Estimates from a network trained on simulations for possibly hypothetical materials (not simulated directly)

Calculations on Ca3CoN3 (P63/m) with ML-r2SCAN yield a vibrational Helmholtz free energy at 298 K of 28 meV per atom.

Calculations on BaCo(SF4)2 (P-1) with ML-r2SCAN+U yield a vibrational Helmholtz free energy at 298 K of 5 meV per atom.

Calculations on Ag2Ga3Nb2 (R3m) with ML-r2SCAN yield a vibrational Helmholtz free energy at 298 K of -28 meV per atom.

With ML-r2SCAN, we obtain for Ca3GaN4Na3 (P6_3mc) a vibrational Helmholtz free energy at 298 K of 18 meV per atom.

With ML-r2SCAN, we obtain for S2SrZn (P-4m2) a vibrational Helmholtz free energy at 298 K of -23 meV per atom.

With ML-r2SCAN+rVV10, we obtain for Cl2LiO3SeY (P2_1/c) a vibrational Helmholtz free energy at 298 K of 15 meV per atom.

With ML-r2SCAN, we obtain for AgGaS4Sn (I-4) a vibrational Helmholtz free energy at 298 K of -19 meV per atom.

Calculations on MnO6PtSr (P-31c) with ML-r2SCAN yield a vibrational Helmholtz free energy at 298 K of 40 meV per atom.